Surrogate-model predictions

When face-centered cubic Au(100) on a rhombohedral RbLaS₂(101̄1) substrate is calculated with ML-predicted r²SCAN+rVV10 (remark: this method failed a lab check: work of separation), the work of separation (WoS) is 0.7 J/m^2. When Fm-3m ZrB12(110) on Pnma Ru2Si(100) is calculated with ML-predicted r²SCAN+rVV10, the work of separation (WoS) is 4.9 J/m^2. We ran ML-predicted r²SCAN+rVV10 on anti-ThCr2Si2-type La₂BiO₂(101) on a TiO₂(112) (I4₁/amd) substrate (remark: this method failed a lab check: work of separation) and found that its work of separation (WoS) is 1.5 J/m^2. When P63/mmc Tm(0001) on Pnma Pt2Ge3(100) is calculated with ML-predicted r²SCAN+rVV10, the work of separation (WoS) is 4 J/m^2. We ran ML-predicted r²SCAN+rVV10 on body-centered cubic Nb(110) on a tetragonal VNi₃(101) substrate and found that its work of separation (WoS) is 4.9 J/m^2. We ran ML-predicted r²SCAN+rVV10 on I-43d Y2C3(100) on Pm-3m NdHg(100) and found that its work of separation (WoS) is 2.5 J/m^2. We ran ML-predicted r²SCAN+rVV10 on tetragonal ZrS(001) on a tetragonal BiOF(001) substrate (remark: this method failed a lab check: work of separation) and found that its work of separation (WoS) is 1.1 J/m^2. When cubic Ba₃SnO(100) on a chalcopyrite CaGeN₂(100) substrate is calculated with ML-predicted r²SCAN+rVV10 (remark: this method failed a lab check: work of separation), the work of separation (WoS) is 2 J/m^2. We ran ML-predicted r²SCAN+rVV10 on B2 YbIn(110) on a rhombohedral perovskite LaCuO₃(112̄0) substrate and found that its work of separation (WoS) is 3.8 J/m^2. When body-centered cubic Li(111) on an ε-GaSe(0001) substrate is calculated with ML-predicted r²SCAN+rVV10 (remark: this method failed a lab check: work of separation), the work of separation (WoS) is 0.6 J/m^2. We ran ML-predicted r²SCAN+rVV10 on cubic MgAu(100) on a rutile-type IrO₂(100) substrate and found that its work of separation (WoS) is 3.6 J/m^2. When hexagonal Zn(0001) on an orthorhombic MgGeN₂(100) substrate is calculated with ML-predicted r²SCAN+rVV10 (remark: this method failed a lab check: work of separation), the work of separation (WoS) is 1.5 J/m^2. When the Ta(110)/rock salt-structured ZrC(001) interface is calculated with ML-predicted r²SCAN+rVV10 (remark: this method has passed no lab check, and failed one on pairs that react), the interfacial cleavage energy is 3.5 J/m^2. When I-42d ZnSnP2(110) on Pm-3m KMgH3(110) is calculated with ML-predicted r²SCAN+rVV10, the work of separation (WoS) is 1.1 J/m^2. We ran ML-predicted r²SCAN+rVV10 on P4/mmm TiAl(110) on Fm-3m CdF2(110) (remark: this method failed a lab check: work of separation) and found that its work of separation (WoS) is 1.8 J/m^2. We ran ML-predicted r²SCAN+rVV10 on hexagonal Nb₂GaC(0001) on a NaCl-type HgPo(110) substrate and found that its work of separation (WoS) is 3 J/m^2. When cubic LaCd(100) on an orthorhombic LaLuO₃(100) substrate is calculated with ML-predicted r²SCAN+rVV10 (remark: this method failed a lab check: work of separation), the work of separation (WoS) is 1.5 J/m^2. We ran ML-predicted r²SCAN+rVV10 on hexagonal NiSb(101̄0) on a tetragonal TaAs(103) substrate and found that its work of separation (WoS) is 1.2 J/m^2. When the Sr(001)/C40-structured NbSi₂(112̄1) interface is calculated with ML-predicted r²SCAN+rVV10 (remark: this method has passed no lab check, and failed one on pairs that react), the interfacial cleavage energy is 1.6 J/m^2. We ran ML-predicted r²SCAN+rVV10 on hexagonal WN(0001) on a B2 TbZn(110) substrate and found that its work of separation (WoS) is 4.4 J/m^2. When hexagonal Ru₇B₃(0001) on a face-centered cubic Al(111) substrate is calculated with ML-predicted r²SCAN+rVV10, the work of separation (WoS) is 5 J/m^2. When the Ir(111)/tungsten carbide-structured MoC(101̄1) interface is calculated with ML-predicted r²SCAN+rVV10 (remark: this method has passed no lab check, and failed one on pairs that react), the interfacial cleavage energy is 4.5 J/m^2. We ran ML-predicted r²SCAN+rVV10 on P63/mcm Ti5Si3(0001) on Fm-3m Pt(111) and found that its work of separation (WoS) is 5.5 J/m^2. When cubic PtAl(110) on a cubic ZnGa₂O₄(110) substrate is calculated with ML-predicted r²SCAN+rVV10 (remark: this method failed a lab check: work of separation), the work of separation (WoS) is 2.1 J/m^2.